Neural-network predictions for possibly hypothetical materials.

Compound	Symmetry	Functional	Bulk modulus divided by modulus of rigidity
Pb2TiO6	Pbcn	ML-r2SCAN meta-GGA	2.56
GaSiTi2	P1, no. 1	ML-r2SCAN meta-GGA	1.63
La7Mg5	P42/mnm, no. 136	ML-r2SCAN meta-GGA	1.76
C8H11NO7	P-1, no. 2	ML-r2SCAN+rVV10	2.27
Mg2Pt5Rh	Pbam, no. 55	ML-r2SCAN meta-GGA	2.30
As2Ge3La6S	C2/m, no. 12	ML-r2SCAN+rVV10	1.87
F12NiSb2	C2, no. 5	ML-r2SCAN+rVV10	1.53
BN2Ti	P21, no. 4	ML-r2SCAN meta-GGA	1.77
Ba2CuNi4Si4	C2/m, no. 12	ML-r2SCAN meta-GGA	2.21
CuY8Zn2	C2/m, no. 12	ML-r2SCAN meta-GGA	2.23
BaGe2Zn4	Cmmm, no. 65	ML-r2SCAN meta-GGA	1.84
HfPd3Ir2	P4mm	ML-r2SCAN meta-GGA	2.30
Ge3LaN5	P212121, no. 19	ML-r2SCAN meta-GGA	1.95
InIr2Sc2	Pn-3, no. 201	ML-r2SCAN meta-GGA	3.25
In2NbRh3	P4/mmm, no. 123	ML-r2SCAN meta-GGA	2.45
Hf16H11ON	P1	ML-r2SCAN+rVV10	2.01
HgTe3Zn2	Cc, no. 9	ML-r2SCAN+rVV10	2.43
Ca2YZrO6	P21/c	ML-r2SCAN meta-GGA	2.21
Sr4La2Ni3Bi12	I4/mmm	ML-r2SCAN+rVV10	2.14
Au8MoRhTi2	Pbam, no. 55	ML-r2SCAN meta-GGA	3.64
BaGa6La2	P6/mmm, no. 191	ML-r2SCAN meta-GGA	1.33
Gd3YVAs3O16	P-1	ML-r2SCAN meta-GGA	2.29
CaCuPdAl	R3m	ML-r2SCAN meta-GGA	2.12
Bi2Pd3Ge	R-3m	ML-r2SCAN meta-GGA	4.49